Approximate values: calculated results with some random noise added.

When Ga_i migration in YF3 (Pnma, #62, orthorhombic, charge state +3) is treated with approximate r²SCAN, the upper bound to the energy barrier for migration in three dimensions is about 3.1 eV.
What does approximate r²SCAN give for the strongest segregation energy of S in Pd at 700 K? -1.68 eV.
In approximate r²SCAN, the rigid work of separation associated with crystalline Al3Mo on top of a-HfO2, interfacial oxygen 4.5 nm⁻² (remark: a learned potential made the glass) is 3.4 J m⁻².
Going by approximate HSE, the migration barrier along [0 1 0] for Ga_i migration in Al2O3 (C2/m, #12, θ-phase, charge state +3) should be about 0.68 eV.
The table lists the approximate r²SCAN energy of segregation to the interface from within Si0.75Ge0.25 for B substituting for Ge or Si at the Si0.75Ge0.25/Si(001) heterointerface (1.69×10¹⁴ per cm²) (remark: the alloy is an ordered stand-in) as 0.04 eV.
Property: rigid work of separation; system: crystalline Ru3Ni on top of a-HfO2, interfacial oxygen 2 nm⁻² (remark: a learned potential made the glass); approximate r²SCAN value: about 1.62 J m⁻².
Approximate r²SCAN | Hf on La's site next to N on O's site in hexagonal La2O3 (P-3m1) | E(d = 3.68 Å) − E(nearest pair) for q = 0 (lowest found) | 0.67 eV
For reference, the approximate r²SCAN metastable (-/0) CTL above the VBM for Ti on Hf's site next to interstitial N in monoclinic HfO2 (P21/c) (remark: Ti_Hf–N_i can rearrange into a lower defect) is about 1.7 eV.
Going by approximate PBE0, the (6+/8+) CTL above the VBM for the C–C complex (C_O–C_O) in sapphire (Al2O3) (remark: C_O–C_O(+8) may not be converged; C_O–C_O(+6) may not be converged; the host may rearrange around C_O–C_O(+8); a level of C_O–C_O may be missing) should be about 0.73 eV.
Q: What is the approximate r²SCAN energy change on moving the impurity from the main interface site to the Sb site in the bulk of GaSb for S incorporated on the Sb sublattice at the InAs-on-GaSb(001) interface (1.33×10¹⁴ per cm²)? A: 0.4 eV.
With the approximate r2SCAN+rVV10 with HSE06 band edges functional, the ΦBp for the tetragonal TiAlN2 (001) [rock salt (100)]/monoclinic As2S3 (010) interface (remark: this method failed a lab check: a barrier's change between two metals on one substrate) works out to about 0.88 eV.
If approximate HSE is used for the O–Sn complex (O_i–Sn_Si) in α-quartz SiO2, the resulting Eb (neutral pair from neutral constituents, energy cost of separating the pair) is 0.0 eV.
When Br_i migration in MgO (charge state -1) is treated with approximate r²SCAN, the ΔEm for 3D migration is 1.8 eV.
The approximate r²SCAN prediction for the energy of segregation to the interface from within In0.25Ga0.75N of the Sn-on-Ga or Sn-on-In substitutional defect at the interface of In0.25Ga0.75N on (0001) GaN (2.85×10¹⁴ per cm²) is about 0.0 eV.
The approximate r2SCAN (VASP, relaxed) result for the segregation energy E_seg from the bulk of the B-on-Si defect in atomic layer 2 (site 2, next to 4 Si atoms) of the Si/amorphous Ni0.50Si0.50 junction, sample 1 is -0.16 eV.
System: Au alloyed with Y (T = 900 K); functional: approximate r²SCAN; ΔG_seg at grain boundaries: -0.22 eV.
Applied to Hf-vacancy-assisted migration of Hf-site La in HfO2 (P21/c, #14, monoclinic, charge state -5), approximate r²SCAN gives the upper bound to the energy barrier for migration in three dimensions as 4.56 eV.
The entry for a bilayer with PtSeTe on top of WTeS records the approximate r2SCAN+rVV10 with HSE06 band edges ΔEc (PtSeTe relative to WTeS) as 0.4 eV.
